Machine-learning estimates, not calculations

{"compound": "P-62m Pd2Si(11-21) on Pna21 BeSiN2(100)", "method": "ML-estimated r2SCAN+rVV10", "remark": "this method failed a lab check: work of separation", "work of separation [J/m²]": 2.57}